Estimates, from a fitted model

For each compound: ML-estimated band gap E_g [eV]; ML-estimated thermal expansion coefficient α [10⁻⁶ K⁻¹]; ML-estimated thermal conductivity κ [W/m·K]
Cs₂.₅₅Rb₀.₄₅Sb₂Cl₉ is 2.94, 35.0, 0.366
AlSb₀.₂₈As₀.₇₂ is 1.74, 4.4, 21.8
P₂Rh₀.₉Ir₀.₁ (No. 14) is 0.88, 6.8, 21.6
Zr₃C₆ISe₄Cl₁₀ is 2.39, 22.2, 1.22
NaAlS₂ is 4.34, 18.1, 3.18
ZnS₀.₃Se₀.₇ is 2.82, 7.9, 7.0
Y0.1Al0.9N is 5.06, 4.9, 6.5
ZnO0.96Se0.04 is 3.11, 4.7, 18.4
LiHoO2 is 6.10, 11.8, 4.90
RbEuBr₃ (No. 62) is 2.97, 28.6, 0.79
Hf₀.₉₇Si₀.₀₃Se₂ is 1.21, 13.0, 4.79
Al₀.₄In₀.₆N is 2.38, 4.7, 20.4
MgGeSiS₄ is 2.88, 12.3, 1.37
Cs2AgBiBr5.62I0.38 is 2.19, 25.5, 0.311
Cs0.4Rb0.6Bi3Te5 is 0.19, 20.8, 0.62
LiNb3(CoO3)4 is 2.28, 10.5, 2.19
CsLu7O11 (Cmce) is 5.12, 9.8, 2.83
cesium zinc trifluoride is 7.74, 20.6, 2.01
Ba3.3Ca0.7Ge3O9Cl2 is 4.83, 12.9, 1.71
ZnTe₁₉Rh₃Br₁₀ is 1.01, 21.9, 0.64
Cd₀.₀₄Hg₂.₉₆AsS₄Cl (No. 186) is 2.43, 18.2, 0.454
IrSbS₀.₄Se₃.₆ is 0.96, 12.4, 2.05
Rb₃BaSiH₉ is 3.66, 27.3, 1.08
In₀.₁Al₀.₉N is 4.96, 4.2, 18.9